Estimated by a model fitted to DFT

{"formula": "Cmcm CaTi2O4(001) on F-43m AgI(110)", "xc": "ML-r2SCAN+rVV10", "remark": "this method failed a lab check: work of separation", "work of separation [J/m²]": 0.83}
{"formula": "Pt (100) (Fm-3m)/PbBrF (001) (P4/nmm) interface", "xc": "ML-r2SCAN+rVV10", "remark": "this method failed a lab check: work of separation", "work of separation [J/m²]": 0.81}
{"formula": "RuSb2 (110) (Pnnm)/KPrS2 (10-14) (R-3m) interface", "xc": "ML-r2SCAN+rVV10", "work of separation [J/m²]": 0.46}
{"formula": "C2/c Y2SiO5(11-1) on P-3m1 CaMg2Bi2(0001)", "xc": "ML-r2SCAN+rVV10", "work of separation [J/m²]": 1.16}
{"formula": "Cmc21 BaZnF4(010) on P4mm BaTiO3(100)", "xc": "ML-r2SCAN+rVV10", "work of separation [J/m²]": 1.12}
{"formula": "Mo2C (101) (Pbcn)/BaZnOS (110) (Cmcm) interface", "xc": "ML-r2SCAN+rVV10", "remark": "this method failed a lab check: work of separation", "work of separation [J/m²]": 2.48}
{"formula": "Pm-3m ThTe(110) on Fm-3m TiN(100)", "xc": "ML-r2SCAN+rVV10", "work of separation [J/m²]": 1.27}
{"formula": "ZrN (100) (Fm-3m)/LaCuO2 (11-20) (R-3m) interface", "xc": "ML-r2SCAN+rVV10", "remark": "this method failed a lab check: work of separation", "work of separation [J/m²]": 1.47}
{"formula": "Fm-3m LiCl(100) on Pm-3m BaZrO3(110)", "xc": "ML-r2SCAN+rVV10", "work of separation [J/m²]": 0.95}
{"formula": "Ti-ended Ti3SiC2 (0001)/Ir (001) interface", "xc": "ML-r2SCAN+rVV10", "remark": "this method has passed no lab check, and failed one on pairs that react", "work of separation [J/m²]": 6.81}
{"formula": "RbGeI3 (110) (Pm-3m)/BaSnO3 (110) (Pm-3m) interface", "xc": "ML-r2SCAN+rVV10", "work of separation [J/m²]": 0.7}
{"formula": "YGe (010) (Cmcm)/GaSb (110) (F-43m) interface", "xc": "ML-r2SCAN+rVV10", "remark": "this method failed a lab check: work of separation", "work of separation [J/m²]": 1.33}